Output of a DFT surrogate for materials that may not exist:

According to ML-r2SCAN+rVV10 shifted to the HSE06 gap, Rb2GeBr4 (space group I4/mmm) has a birefringence in the long-wavelength limit of 0.262.
At the ML-r2SCAN+U shifted to the HSE06 gap level, SbNiO4 (space group I41md) shows a birefringence in the long-wavelength limit of 0.30.